# Values estimated by a neural network for possibly hypothetical materials (not first-principles results)

ML-r²SCAN+rVV10 run on amorphous Zr52La26Y22 oxide (remark: a learned potential made the glass) finished: Young's modulus of elasticity = 114 GPa
ML-r²SCAN+rVV10 with HSE06 band edges run on Pt3Ge(112) (I4/mcm) on a Ca3WO6(001) (P2_1/c) substrate (remark: this method failed a lab check) finished: n-type barrier height = 1.5 eV
ML-r²SCAN+rVV10 with HSE06 band edges run on HgTe4Zn3 [P-43m, no. 215], arsenic substitutional on tellurium (As_Te), under the most favorable growth conditions for the defect (remark: further charges may be stable) finished: defect formation energy at mid-gap = 0.4 eV
ML-r²SCAN with HSE06 band edges run on PtIn2 on GaN(000-1) (remark: this method failed a lab check) finished: n-type barrier height = 2.0 eV
ML-DFT-r2SCAN run on CuEr2MnSi2 [P-1, no. 2] finished: ωp = 1.6 eV
ML-DFT-HSE06 run on Cl5ORb2W [I4mm, no. 107] finished: estimated energy gap = 2.7 eV
ML-RPBE run on C7Hf3Ta4 [R3, no. 146], (01-12) slab finished: OH adsorption energy using the revised PBE functional of Hammer, Hansen and Nørskov = -0.8 eV
ML-r²SCAN+rVV10 run on OPb4Se3 [Pm-3m, no. 221] finished: B0 = 62 GPa
ML-r²SCAN+rVV10 run on CdCu2Se3SnTe [Cm, no. 8], neutral vacancy on the selenium sublattice (V_Se), Se-rich growth conditions finished: energy of formation = 1.9 eV
ML-DFT-HSE06 run on F7SiYb [P2_1, no. 4] finished: ε_inf = 2.1
ML-DFT-r2SCAN run on Ni2InS2 [I4/mmm] finished: estimated energy gap = 0.0 eV
ML-DFT-r2SCAN run on Np3O12Rb4Sr [Im-3m, no. 229] finished: ε_inf = 4.3
an ML model of the study of adsorption in HSE06+D4 (starting from r²SCAN's structures) run on Gd3Co4Zn4 [Cm], (010) surface finished: F* adsorption energy ΔE_ads (hybrid DFT, HSE06+D4) = -2.6 eV
ML-DFT-r2SCAN run on amorphous Sn34S45Te21 (remark: a learned potential made the glass) finished: static dielectric constant ε0 = 25
ML-DFT-r2SCAN run on CCu2O8ThTi [Imm2, no. 44] finished: rigidity modulus = 53 GPa
an ML model of a dielectric-dependent hybrid with spin–orbit coupling run on Sr0.5Pb0.5HfO3/BiYO3 heterojunction, (001) orientation, at the in-plane lattice constant of SrTiO3 (remark: this method failed a lab check) finished: CBM of BiYO3 relative to Sr0.5Pb0.5HfO3 = -0.1 eV